Approximate values from a learned model for known or invented materials.

Al₄AuPtCa₂ (space group #38) | ML-r²SCAN | shear modulus: 45.5 GPa
LiLaGaNbN4 (space group I-4) | ML-r²SCAN | shear modulus: 48.3 GPa